Crystal & Space group & Case & Theory & Remark & Result \\
\hline
KLiPaTe3 & Cmcm & - & ML-r2SCAN+rVV10 & - & hole effective mass 22 m₀ \\
Ge0.9In0.1O1.95 on GaN & - & - & ML-r2SCAN with hybrid band edges & a learned potential made the glass; this method failed a lab check & CBO (Ge0.9In0.1O1.95 relative to GaN) 0.4 eV \\
bct In & - & Sc in dilute solid solution & ML-DFT-r2SCAN & - & dissolution energy from the elemental solute -0.9 eV \\
amorphous Zr92Nb6Si2 oxide & - & - & ML-r2SCAN with HSE06's shift & a learned potential made the glass; this method failed a lab check & predicted Tauc band gap 4.7 eV \\
Cu2Co3O5 & R3m & - & ML-r2SCAN+U & - & predicted E_gap 1.2 eV \\
Sr2Pd6InZn & R-3 & - & ML-DFT-r2SCAN & - & shear modulus 26 GPa \\
Sc3CrO6 & R-3 & one chromium and one scandium atom with their lattice sites swapped, charge: 0 & ML-DFT-r2SCAN & - & antisite pair formation energy (nearby sites) 1.4 eV \\
Co(10-10)/1L-phosphorene & - & - & ML-r2SCAN+rVV10 & - & ideal work of separation (unrelaxed) 3.8 J/m2 \\
D8m W5Si3(101) on top of γ-Ca2GeO4(010), lattice match 2 & - & - & ML-r2SCAN+rVV10 & this method failed a lab check & ideal work of separation 1.7 J/m2 \\
monolayer HfSe2 on ZrSiS & - & - & ML-r2SCAN+rVV10 with HSE06 band edges & this method failed a lab check & electron injection barrier 0.3 eV \\
In2BiTe & P4/mmm & (111)-oriented surface & ML-r2SCAN+rVV10 & - & surface energy 0.5 J/m2 \\
Cs2AgF3 & C2/c & - & ML-DFT-HSE06 & - & predicted E_gap 4.3 eV \\
InGdO3 & C2/c & (001)-oriented surface & ML-DFT-r2SCAN & - & ionization energy 5.7 eV \\
Pu6V5Ga2Fe3 & P4mm & - & ML-optB86b-vdW & - & predicted E_gap 0.0 eV \\
Ge1−xSnx (x = 0.125)/Si1−xGex (x = 0.9375) grown on Si0.9375Ge0.0625(110) & - & - & ML-HSE06 + spin-orbit coupling & this method failed a lab check & CBO (Si0.0625Ge0.9375 relative to Ge0.875Sn0.125) 0.3 eV \\
ThO2 & P42/n & (001)-oriented surface & ML-DFT-r2SCAN & - & ionization energy 6.1 eV \\
Mg2LaMoO6 & P-1 & - & ML-r2SCAN+U & - & hole effective mass 9 m₀ \\
Mg30BaTiO32 & P4/mmm & - & ML-r2SCAN+U & - & formation energy per atom -3.0 eV atom⁻¹ \\
KAu4In6 & P-6m2 & - & ML-DFT-r2SCAN & - & predicted E_gap 0.0 eV \\
Cs2K3Cu3Bi6Rh2S16 & P21/c & (10-2)-oriented surface & ML-DFT-r2SCAN & - & surface energy 0.3 J/m2 \\
Ca dissolved in Co (hcp) at 650 K & - & - & ML-DFT-r2SCAN & - & free energy change per solute atom on segregation from the bulk to grain boundaries -1.4 eV \\
NbPt2 & P6/mmm & - & ML-DFT-r2SCAN & - & bulk modulus B0 267 GPa \\
BeSnP2 & P-4m2 & (112)-oriented surface & ML-DFT-r2SCAN & - & ionization energy 5.5 eV \\
CuSc2GaO5 & P-6m2 & - & ML-DFT-r2SCAN & - & shear modulus 58 GPa \\
SiO2-Al2O3-Y2O3 glass (molar ratio 70.1:17.5:12.3) & - & - & ML-DFT-r2SCAN & a learned potential made the glass & predicted E_gap (incl. tail states) 4.7 eV \\
Pm-3m RuAl(110) on Pnnm InS(100) & - & - & ML-r2SCAN+rVV10 with HSE06 band edges & this method failed a lab check & electron injection barrier 0.1 eV \\
SrLa3Y4O12 & Pm & - & ML-DFT-r2SCAN & - & formation energy per atom -3.6 eV atom⁻¹ \\
CdxMg1−xS (x = 0.4375)/In0.1875Al0.6875Ga0.125P grown on MgS0.5Se0.5(110) & - & - & ML-HSE06 + spin-orbit coupling & this method failed a lab check & CBO (In0.1875Al0.6875Ga0.125P relative to Cd0.4375Mg0.5625S) 0.1 eV \\
LiZn4AuSi4F30 & P1 & - & ML-r2SCAN+rVV10 & - & formation energy per atom -2.8 eV atom⁻¹ \\
RhTe2/1L-ZrS2 & - & - & ML-r2SCAN+rVV10 & - & ideal work of separation (unrelaxed) 0.3 J/m2 \\
cubic BaSe(100)/tetragonal ZnGa2S4(100) heterojunction, lattice match 2 & - & - & ML-r2SCAN+rVV10 with HSE06 band edges & - & VBO (BaSe relative to ZnGa2S4) 2.7 eV \\
MgInSi & Cmcm & - & ML-DFT-r2SCAN & - & ρ(300 K) 14 μΩ-cm \\